ML estimates for materials that may not exist (not simulated directly):

[ML-r2SCAN+rVV10] PBrIn4Se8 (R3m): Poisson ratio = 0.351
[ML-r2SCAN] La2CoSn4 (Amm2): Poisson ratio = 0.255
[ML-r2SCAN] Ni9Pd2Au2Se12 (R-3m): Poisson ratio = 0.374
[ML-r2SCAN] Lu3Ta2Nb3FeB6 (P4/mmm): Poisson ratio = 0.230